Estimates, from a fitted model

Columns: ML-estimated lattice thermal conductivity [W/(m K)]; ML-estimated fusion temperature [K]; ML-estimated Debye characteristic temperature [K]; ML-estimated volume per atom [Å³ per atom]; ML-estimated bulk modulus K [GPa]
Ce$_{0.2275}$La$_{0.6825}$Fe$_{4}$Sb$_{11.97}$ | 1.39 1200 307 22 89
In$_{5}$Ga$_{2}$Fe$_{6}$ | 1.97 1100 289 16.5 102
K$_{2}$MgGeTe$_{4}$ | 0.66 1000 160 33 18.1
CoSb$_{1.7}$As$_{1.3}$ | 9.8 1100 339 21 108
TaCoS | 7.3 1700 358 14.1 177
YbAs$_{2}$Cd$_{2}$ | 2.41 1300 223 24 59
Zn$_{0.93}$S$_{0.85}$Ga$_{0.15}$As$_{0.07}$ | 8.7 1600 329 19.9 69
Eu2Cu6As3.75P1.25 | 1.87 1200 228 17.0 74